Estimated by a model fitted to DFT

Task: estimate the surrogate r²SCAN+rVV10 result for CaF2-type NiSi₂(110) on top of cubic Bi₄Si₃O₁₂(110) (remark: this method failed a lab check: work of separation).
Answer: interface separation energy 0.81 J/m2

Q: What does surrogate r²SCAN+rVV10 give for B1 LaBi(100) on top of tetragonal NbP(103)?
A: The interface separation energy is 1.28 J/m2.

Task: estimate the surrogate r²SCAN+rVV10 result for rhombohedral LiPb(011̄2) on top of orthorhombic TlAgTe(001) (remark: this method failed a lab check: work of separation).
Answer: interface separation energy 0.69 J/m2

Q: What does surrogate r²SCAN+rVV10 give for rhombohedral Ni₃Se₂(101̄1) on top of tetragonal LaCuOS(102) (remark: this method failed a lab check: work of separation)?
A: The interface separation energy is 0.69 J/m2.

Task: estimate the surrogate r²SCAN+rVV10 result for t-HfO₂(101) on top of rhombohedral Sb₂Te₂Se(0001).
Answer: interface separation energy 0.35 J/m2

Q: What does surrogate r²SCAN+rVV10 give for wolframite-type InNbO₄(110) on top of rhombohedral Ca₂AsI(101̄4)?
A: The interface separation energy is 1.09 J/m2.

Task: estimate the surrogate r²SCAN+rVV10 result for ε-Ni₃N(101̄1) on top of trigonal Tm₂O₂S(0001) (remark: this method failed a lab check: work of separation).
Answer: interface separation energy 1.96 J/m2

Task: estimate the surrogate r²SCAN+rVV10 result for hexagonal InGaO₃(101̄2) on top of cubic InSb(100).
Answer: interface separation energy 1.01 J/m2

Task: estimate the surrogate r²SCAN+rVV10 result for B32 LiGa(110) on top of body-centered cubic V(100).
Answer: interface separation energy 2.47 J/m2

Q: What does surrogate r²SCAN+rVV10 give for tetragonal TiAlN₂(001) [rock salt (100)] on top of trigonal Li₂CeP₂(101̄1) (remark: this method failed a lab check: work of separation)?
A: The interface separation energy is 1.23 J/m2.

Q: What does surrogate r²SCAN+rVV10 give for Pm-3m CuAu3(100) on Pnma BaH2(001) (remark: this method failed a lab check: work of separation)?
A: The interface separation energy is 1.51 J/m2.

Task: estimate the surrogate r²SCAN+rVV10 result for rhombohedral UO₂F₂(0001) on top of cubic InP(111)B.
Answer: interface separation energy 0.26 J/m2

Task: estimate the surrogate r²SCAN+rVV10 result for cubic SrHg(110) on top of A15 W(100).
Answer: interface separation energy 2.4 J/m2

Q: What does surrogate r²SCAN+rVV10 give for hexagonal Ti₂InN(0001) on top of hexagonal Hf₅Si₃(0001)?
A: The interface separation energy is 4.55 J/m2.

Task: estimate the surrogate r²SCAN+rVV10 result for cuprite Cu₂O(110) on top of cubic Mg₃NF₃(100).
Answer: interface separation energy 1.72 J/m2

Q: What does surrogate r²SCAN+rVV10 give for I41/amd Mo2N(100) on P63mc BeO(10-10) (remark: this method failed a lab check: work of separation)?
A: The interface separation energy is 1.06 J/m2.

Q: What does surrogate r²SCAN+rVV10 give for P-6m2 NbN(10-10) on P-3m1 Ba5Ta4O15(0001) (remark: this method failed a lab check: work of separation)?
A: The interface separation energy is 0.55 J/m2.

Q: What does surrogate r²SCAN+rVV10 give for rhombohedral GeSb₂Te₄(0001) on top of cubic RbI(100)?
A: The interface separation energy is 0.21 J/m2.

Task: estimate the surrogate r²SCAN+rVV10 result for tetragonal Ti₅Si₄(100) on top of antifluorite Na₂O(111) (remark: this method failed a lab check: work of separation).
Answer: interface separation energy 1.57 J/m2

Q: What does surrogate r²SCAN+rVV10 give for face-centered cubic Al(110) on top of tetragonal CuAl₂(211)?
A: The interface separation energy is 2.01 J/m2.

Task: estimate the surrogate r²SCAN+rVV10 result for orthorhombic ScGe₂(010) on top of rosiaite-type PbSb₂O₆(112̄0) (remark: this method failed a lab check: work of separation).
Answer: interface separation energy 3.11 J/m2

Task: estimate the surrogate r²SCAN+rVV10 result for rhombohedral PdCoO₂(0001) on top of SiO₂(101) [I4̄2d] (remark: this method failed a lab check: work of separation).
Answer: interface separation energy 2.54 J/m2

Task: estimate the surrogate r²SCAN+rVV10 result for the Ba(110)/Sc₂Si₂O₇(110) interface (remark: this method failed a lab check: a work of adhesion's change between two substrates).
Answer: work of interfacial separation per unit area 0.74 J/m2

Q: What does surrogate r²SCAN+rVV10 give for hexagonal LaGa₂(101̄2) on top of tetragonal CdZnTe₂(001) [zincblende (100)] (remark: this method failed a lab check: work of separation)?
A: The interface separation energy is 1.55 J/m2.

Q: What does surrogate r²SCAN+rVV10 give for orthorhombic HfSi(210) on top of orthorhombic ZrSi(010)?
A: The interface separation energy is 2.88 J/m2.

Task: estimate the surrogate r²SCAN+rVV10 result for orthorhombic Ru₄Si₃(010) on top of B35 CoSn(101̄0).
Answer: interface separation energy 3.19 J/m2

Q: What does surrogate r²SCAN+rVV10 give for scheelite-type CaWO₄(001) on top of trigonal SrMg₂As₂(0001)?
A: The interface separation energy is 0.75 J/m2.

Q: What does surrogate r²SCAN+rVV10 give for the Ba(110)/Na₂O(111) interface (remark: this method failed a lab check: a work of adhesion's change between two substrates)?
A: The work of interfacial separation per unit area is 0.42 J/m2.

Task: estimate the surrogate r²SCAN+rVV10 result for the Ce(001)/KCl(001) interface (remark: this method failed a lab check: a work of adhesion's change between two substrates).
Answer: work of interfacial separation per unit area 0.38 J/m2

Q: What does surrogate r²SCAN+rVV10 give for Fdd2 PtF4(010) on Pm-3m SrMnO3(111)?
A: The interface separation energy is 2.27 J/m2.

Q: What does surrogate r²SCAN+rVV10 give for cubic HfO₂(110) on top of 1:2 ordered perovskite Ba₃MgNb₂O₉(112̄0)?
A: The interface separation energy is 1.71 J/m2.

Q: What does surrogate r²SCAN+rVV10 give for cubic GaAs(100) on top of α-CaF₂(110)?
A: The interface separation energy is 0.63 J/m2.